crystal, method, remark, formation energy per atom [eV/atom]
glassy Ge23Si36Te41 (at.%), ML-r2SCAN+rVV10, a learned potential made the glass, 0.10
glassy B2O3-Al2O3 (molar ratio 63:37), ML-r2SCAN+rVV10, a learned potential made the glass, -2.75
amorphous Sn62In27Nb6Zn5 oxide, ML-r2SCAN+rVV10, a learned potential made the glass, -1.83
glassy Hf0.55Y0.45O1.25N0.35, ML-r2SCAN+rVV10, a learned potential made the glass, -3.32
"glassy SiO2–CaO–Al2O3 (51.6 mol% SiO2, 40.9 mol% CaO, 7.5 mol% Al2O3)", ML-r2SCAN+rVV10, a learned potential made the glass, -3.20
amorphous Fe81Zr19 oxide, ML-r2SCAN+rVV10, a learned potential made the glass, -2.44
glassy Al2O3-In2O3-Ga2O3 (molar ratio 42:39:19), ML-r2SCAN+rVV10, a learned potential made the glass, -2.41
amorphous Ni44B35N21 at 3.289 g/cm³, ML-r2SCAN+rVV10, a learned potential made the glass, 0.01
glassy In26Ge51Te23 (at.%), ML-r2SCAN+rVV10, a learned potential made the glass, 0.00
glassy Ta51Ti3B46 (at.%), ML-r2SCAN meta-GGA, a learned potential made the glass, -0.37
glassy Si0.59La0.28P0.13O1.06N0.57, ML-r2SCAN+rVV10, a learned potential made the glass, -2.47
glassy Ge55Sb13Te32 (at.%), ML-r2SCAN+rVV10, a learned potential made the glass, 0.11
amorphous Si70Al24B6 oxynitride with 34% N, ML-r2SCAN+rVV10, a learned potential made the glass, -2.26
"glassy Al2O3–SiO2–Sc2O3 (50 mol% Al2O3, 43.8 mol% SiO2, 6.2 mol% Sc2O3)", ML-r2SCAN+rVV10, a learned potential made the glass, -3.17
"glassy Nb2O5–WO3–TiO2–SiO2 (44.9 mol% Nb2O5, 27.5 mol% WO3, 15.9 mol% TiO2, 11.6 mol% SiO2)", ML-r2SCAN+rVV10, a learned potential made the glass, -2.73
glassy La0.44Al0.31Si0.25O0.65N0.65, ML-r2SCAN+rVV10, a learned potential made the glass, -2.41